tetragonal K6Na5LiMo4O18 in I4mm, tetragonal by ML-HSE06 hybrid DFT → ion-clamped dielectric constant 2.5